Estimates from a network trained on simulations for materials that may not exist.

Y4AgHg3 [I4/mmm], (100) surface | ML-r²SCAN | surface energy: 1.1 J/m²